Estimated by a model fitted to DFT

Calculations on the nearest-neighbour pair of a vacancy on the Ga sublattice and substitutional Zr on the Ga site in zinc-blende GaSb with ML-estimated HSE06 yield a Fermi-level-dependent binding energy at the conduction band's bottom of 0.83 eV. Calculations on Ag on C's site next to Bi on C's site in diamond with estimated HSE06 yield a complex binding energy, Ag_C(0) + Bi_C(+1) → Ag_C–Bi_C(+1) of 3.53 eV. With ML-estimated HSE06, we obtain for Mg on the Mo sublattice adjacent to the W-on-Mo substitution in bulk 2H-MoS2 (remark: shallow levels aren't counted) a transition level below conduction band (-2/-3) of 0.43 eV. With surrogate HSE06, we obtain for sulfur on the oxygen site paired with a V_In vacancy in bixbyite In2O3 (space group Ia-3) (remark: shallow levels aren't counted) a ε(+5/+3) referenced to the valence band edge of 1.4 eV. With ML-predicted HSE06, we obtain for an Y_Hf substitution beside Cu on the Hf site in baddeleyite-type HfO2 (remark: shallow levels aren't counted) a transition level for +1/0 relative to the VBM of 0.42 eV. Calculations on C_As–V_As pair [0] in GaAs (space group F-43m) (zinc-blende) with surrogate HSE06 yield a hopping barrier for long-range diffusion of 2.62 eV. Calculations on the nearest-neighbour pair of Al at a site normally held by Si and Sb on the Si sublattice in beta-Si3N4 (space group P63/m) with estimated HSE06 (remark: shallow levels aren't counted) yield a location of ε(+1/0) above the valence band edge of 0.09 eV. Calculations on a complex of a Mg_Si substitution and S on the C site in 4H-SiC with ML-HSE06 (remark: shallow levels aren't counted) yield a +1/0 level below the conduction band minimum of 2.8 eV. With ML-HSE06, we obtain for a single Hf atom replacing Zr and Cl substituting for O on neighbouring sites in baddeleyite (ZrO2) a pair binding energy at total charge 0 of 0.09 eV. Calculations on As atom at an interstitial site in charge state +1 in YOF (space group R-3m) (rhombohedral) with surrogate r2SCAN yield a migration barrier of 1.49 eV. Calculations on a complex of substitutional Cd on the Hf site and an extra Fe atom between lattice sites at nearest-neighbour separation in HfZrO4 (space group Pc) (an ordered alloy) with estimated HSE06 (remark: shallow levels aren't counted) yield an energy of the -2/-4 transition above the valence band top of 5.41 eV. With ML-estimated HSE06, we obtain for a complex of a Co atom at an interstitial site and an extra, interstitial N atom in germanium a E_B (neutral) of 1.3 eV. With ML-predicted HSE06, we obtain for Y on the Mg sublattice and an extra Mn atom between lattice sites side by side in rock-salt MgO (remark: shallow levels aren't counted) a charge transition level (+2/+1) below the conduction band minimum of 2.53 eV. With estimated HSE06, we obtain for Si at an Al site paired with interstitial Li in θ-Al2O3 a reaction energy gain for Si_Al(-1) + Li_i(+1) → Si_Al–Li_i(0) of 1.41 eV. Calculations on one Sr atom in place of a host Cu atom and substitutional B on the Cu site side by side in cuprite Cu2O with surrogate HSE06 yield a binding energy for all-neutral constituents of 0.64 eV. Calculations on an extra Cr atom between lattice sites with one Cr atom in an interstitial position as its nearest neighbour in c-Si with ML-HSE06 (remark: shallow levels aren't counted) yield a +1/0 ionization level above the VBM of 0.99 eV.